These calculated values have been blurred a little, so none is exact.

Entry for B in place of Ge or Si at the interface of Si0.5Ge0.5 on Ge(001) (1.55×10¹⁴ per cm²) (remark: the alloy is an ordered stand-in): approximate r²SCAN solute segregation energy ΔE_seg referenced to a bulk-like site in Ge = 0.04 eV.
When Zr on Hf's site next to a vacancy of O in HfO2 (Pca21) is treated with approximate r²SCAN, the charge-state transition level (0/−) referenced to the VBM is 4.45 eV.
This section concerns a vertical phosphorene/BiI3 heterostructure of monolayers (remark: this method failed a lab check: barrier for holes), whose VBO (BiI3 − phosphorene) in approximate r²SCAN+rVV10 with HSE06 band edges is about -0.74 eV.
The table lists the approximate HSE06 binding energy E_b (positive if bound) for neutral defects for V_In–H_i in InGaZnO4 (#10, an ordered alloy) (remark: the host may rearrange around v_In–H_i(0); the host may rearrange around v_In(0)) as about 3.46 eV.
Our approximate r²SCAN estimate of the E_a for diffusion for vacancy-assisted diffusion of substitutional zirconium on platinum sites in Pt is about 2.05 eV.
The approximate HSE06 number for the charge-state transition level (2+/+) referenced to the VBM of H_i–O_i in β-Ga2O3 (#12) is 0.89 eV.
The metastable charge-state transition level (3−/4−) under the CBM for F_O–P_Si in sinoite (Si2N2O) (remark: some electrons of F_O–P_Si(-4) may be the host's own; F_O–P_Si(-4) may not be converged), according to approximate HSE06, is 1.1 eV.
For the Schottky barrier height for holes for Nb3Pb on AlN(000-1) (remark: this method failed its lab check), the approximate r²SCAN with HSE06 band edges value is about 3.69 eV.
Going by approximate r²SCAN, the solute segregation energy ΔE_seg referenced to a bulk-like site in Si for Bi in place of Ge or Si at the interface of Si0.5Ge0.5 on Si(111) (0.65×10¹⁴ per cm²) (remark: the alloy is an ordered stand-in) should be -0.03 eV.
Property: charge-state transition level (+/−) referenced to the VBM; system: an O_N center in Si2N2O (#36); approximate r²SCAN value: 3.97 eV.
Entry for substitutional Cd on the Al or Ga site at the AlAs/GaAs(001) heterointerface (0.78×10¹⁴ per cm²): approximate r²SCAN impurity segregation energy (interface minus bulk GaAs) = about 0.13 eV.
In approximate HSE06 + SOC, the VBO (In0.3125Ga0.6875As0.375P0.625 − GaAs0.8125P0.1875) associated with the junction between In0.3125Ga0.6875As0.375P0.625 and GaP0.1875As0.8125 (substrate: GaAs(110)) is about -0.28 eV.
If approximate r²SCAN+rVV10 is used for a Rb2S(111)/ZnV2O6(201) junction, the resulting W_sep is 0.72 J/m^2.
What does approximate r²SCAN give for the charge-state transition level (2−/3−) referenced to the VBM of Li_Al–Zn_Al in AlN? about 2.5 eV.
Within approximate r²SCAN, the 3D migration barrier for vacancy-assisted diffusion of substitutional cobalt on copper sites in Cu comes to 0.9 eV.
